Estimates for ideal, clean interfaces

When a zinc metasilicate (100)/praseodymium aluminate (0001) stack is calculated with ML-estimated r2SCAN+rVV10, the separation work is 1.84 J/m^2.